Approximate values from a learned model for real and hypothetical materials (not calculations)

- Al2VO(GaO3)2 (space group R32): ML-r2SCAN+U (remark: without LO-TO splitting) ω_max(Γ) 909 1/cm
- junction between La0.5Bi0.5Sc0.25Lu0.75O3 and BaxSr1−xHfO3 (x = 0.5), strained to SrZr0.75Sn0.25O3 (001): an ML model of a dielectric-dependent hybrid+SOC (remark: this method failed a lab check) valence band offset (La0.5Bi0.5Sc0.25Lu0.75O3 relative to Ba0.5Sr0.5HfO3) 1.21 eV
- amorphous gallium-silicon-arsenic-selenium (13 at.% Ga, 10 at.% Si, 18 at.% As and 59 at.% Se): ML-r2SCAN+D3 (remark: a learned potential made the glass) predicted band gap Eg excluding band-tail states 1.82 eV
- Re(0001) contact to 1L-antimonene: ML-r2SCAN+rVV10 work per unit area to rigidly separate the interface 1.57 J/m²
- crystalline TiAlC2/a-HfO2 gate stack: ML-r²SCAN (remark: a learned potential made the glass) unrelaxed Wad 3.42 J/m²
- two-layer FeC4N2H8O4: ML-r2SCAN+rVV10 (remark: this method failed a lab check) work of separation 0.443 J/m²
- Zn6Hg3Te6SeS2 (space group Pm): ML-HSE06 predicted Eg 1.23 eV
- HfPdBi (space group F-43m): ML-PBEsol+SOC resistivity ρ at 300 K 68 μΩ-cm
- Sr3Al2Bi2 (space group Immm), Al and Bi on each other's sites, charge: 0: ML-r²SCAN formation energy of a close antisite pair 1.14 eV
- SrMg5O6(001) surface (space group C2/m), from the bulk band edges: ML-HSE06 ionization potential (IP) 4.54 eV
- cubic Li2S(110)/rhombohedral HgIn(10-14) interface: ML-r2SCAN+rVV10 (remark: this method failed a lab check) work of separation 0.63 J/m²
- TlAgBe2S4 (space group P-1): ML-r2SCAN+rVV10 shear modulus G 27.8 GPa